Rough figures, taken from calculations and perturbed at random.

Note that the approximate DFT (r2SCAN) migration energy (Em) for three-dimensional transport for Zr(i) migration in zincblende gallium phosphide (#216, net charge 0, unpaired electrons: 2) is about 0.99 eV.
Q: What is the approximate DFT (r2SCAN) band offset CBM(Si) − CBM(Si0.75Ge0.25) for the interface of Si on Si0.75Ge0.25(001) (remark: the alloy is an ordered stand-in)? A: about -0.19 eV.
Note on Zn replacing Al or Ga at the interface of AlN grown on GaN(0001) (2.85 × 10¹⁴ atoms per square centimeter): bulk-to-interface segregation energy ΔE_seg (GaN bulk reference) with approximate hybrid DFT (HSE06) is about -0.06 eV.
Our approximate DFT (r2SCAN) estimate of the bulk-to-interface segregation energy ΔE_seg (AlN bulk reference) for Sc in place of Al or Ga at the interface of AlN on GaN(0001) (2.85×10¹⁴ per cm²) is 0.01 eV.
